# Machine-learning estimates for possibly hypothetical materials (not simulated directly)

When monolayer PtS2 on ZrSiSe is calculated with ML-r2SCAN+rVV10 with HSE06 band edges (remark: this method failed a lab check), the n-type Schottky barrier height is 0.8 eV.
When CoSi2(110)/1L-phosphorene is calculated with ML-r2SCAN+rVV10 with HSE06 band edges (remark: this method failed a lab check), the n-type Schottky barrier height is 0.6 eV.
When Ag(100)/1L-GeS is calculated with ML-r2SCAN+rVV10 with HSE06 band edges (remark: this method failed a lab check), the n-type Schottky barrier height is 0.8 eV.
When RuO2(110)/1L-ZrSe2 is calculated with ML-r2SCAN+rVV10 with HSE06 band edges (remark: this method failed a lab check), the n-type Schottky barrier height is 0.6 eV.
We ran ML-r2SCAN+rVV10 with HSE06 band edges on Ag(100)/1L-BiOI (remark: this method failed a lab check) and found that its n-type Schottky barrier height is -0.6 eV.
When CuZn(110)/1L-MoSe2 is calculated with ML-r2SCAN+rVV10 with HSE06 band edges (remark: this method failed a lab check), the n-type Schottky barrier height is 0.6 eV.
We ran ML-r2SCAN+rVV10 with HSE06 band edges on monolayer ZrS2 on Bi(0001) (remark: this method failed a lab check) and found that its n-type Schottky barrier height is 0.3 eV.
We ran ML-r2SCAN+rVV10 with HSE06 band edges on NiSi2(110)/1L-GaSe (remark: this method failed a lab check) and found that its n-type Schottky barrier height is 1.3 eV.
We ran ML-r2SCAN+rVV10 with HSE06 band edges on RhTe2/1L-MoS2 (remark: this method failed a lab check) and found that its n-type Schottky barrier height is 0.8 eV.
We ran ML-r2SCAN+rVV10 with HSE06 band edges on monolayer BiOCl on Cd(10-10) (remark: this method failed a lab check) and found that its n-type Schottky barrier height is -0.3 eV.
When monolayer PbI2 on ZrC(100) is calculated with ML-r2SCAN+rVV10 with HSE06 band edges (remark: this method failed a lab check), the n-type Schottky barrier height is -0.3 eV.
When monolayer α-In2Se3 (tetrahedral In down) on Au(100) is calculated with ML-r2SCAN+rVV10 with HSE06 band edges (remark: this method failed a lab check), the n-type Schottky barrier height is 0.4 eV.
When monolayer HfS2 on Mo(100) is calculated with ML-r2SCAN+rVV10 with HSE06 band edges (remark: this method failed a lab check), the n-type Schottky barrier height is 0.4 eV.
We ran ML-r2SCAN+rVV10 with HSE06 band edges on Al(110)/1L-SnSe2 (remark: this method failed a lab check) and found that its n-type Schottky barrier height is 0.4 eV.
We ran ML-r2SCAN+rVV10 with HSE06 band edges on monolayer α-In2Se3 (octahedral In down) on CoSi2(110) (remark: this method failed a lab check) and found that its n-type Schottky barrier height is -0.2 eV.
When monolayer Bi2Se3 on Mo(111) is calculated with ML-r2SCAN+rVV10 with HSE06 band edges (remark: this method failed a lab check), the n-type Schottky barrier height is -0.6 eV.
We ran ML-r2SCAN+rVV10 with HSE06 band edges on monolayer SnS on Pd(110) (remark: this method failed a lab check) and found that its n-type Schottky barrier height is 0.9 eV.
We ran ML-r2SCAN+rVV10 with HSE06 band edges on monolayer WSSe (Se side down) on IrTe2 (remark: this method failed a lab check) and found that its n-type Schottky barrier height is 1.4 eV.
We ran ML-r2SCAN+rVV10 with HSE06 band edges on Pt(111)/1L-MoSi2N4 (remark: this method failed a lab check) and found that its n-type Schottky barrier height is 1.4 eV.
We ran ML-r2SCAN+rVV10 with HSE06 band edges on Cd(10-10)/1L-MoSSe (Se side down) (remark: this method failed a lab check) and found that its n-type Schottky barrier height is 0.7 eV.
We ran ML-r2SCAN+rVV10 with HSE06 band edges on monolayer BiOI on NiSi2(111) (remark: this method failed a lab check) and found that its n-type Schottky barrier height is -0.2 eV.
We ran ML-r2SCAN+rVV10 with HSE06 band edges on Sb(01-12)/1L-InSe (remark: this method failed a lab check) and found that its n-type Schottky barrier height is 0.3 eV.
When monolayer PtTe2 on TaS2 is calculated with ML-r2SCAN+rVV10 with HSE06 band edges (remark: this method failed a lab check), the n-type Schottky barrier height is 1.1 eV.
When Co(0001)/1L-Bi2Se3 is calculated with ML-r2SCAN+rVV10 with HSE06 band edges (remark: this method failed a lab check), the n-type Schottky barrier height is -0.8 eV.
We ran ML-r2SCAN+rVV10 with HSE06 band edges on monolayer MoS2 on ZrC(100) (remark: this method failed a lab check) and found that its n-type Schottky barrier height is 0.2 eV.
When IrTe2/1L-MoS2 is calculated with ML-r2SCAN+rVV10 with HSE06 band edges (remark: this method failed a lab check), the n-type Schottky barrier height is 0.8 eV.
We ran ML-r2SCAN+rVV10 with HSE06 band edges on ZrC(100)/1L-HfSe2 (remark: this method failed a lab check) and found that its n-type Schottky barrier height is 0.2 eV.
When PtTe/1L-GaSe is calculated with ML-r2SCAN+rVV10 with HSE06 band edges (remark: this method failed a lab check), the n-type Schottky barrier height is 1.4 eV.
When Ta(111)/1L-HfS2 is calculated with ML-r2SCAN+rVV10 with HSE06 band edges (remark: this method failed a lab check), the n-type Schottky barrier height is 0.5 eV.
We ran ML-r2SCAN+rVV10 with HSE06 band edges on Cu(100)/1L-WS2 (remark: this method failed a lab check) and found that its n-type Schottky barrier height is 0.6 eV.
We ran ML-r2SCAN+rVV10 with HSE06 band edges on monolayer SnO on RuAl(110) (remark: this method failed a lab check) and found that its n-type Schottky barrier height is 1.9 eV.
When monolayer MoSSe (S side down) on VSe2 is calculated with ML-r2SCAN+rVV10 with HSE06 band edges (remark: this method failed a lab check), the n-type Schottky barrier height is 0.8 eV.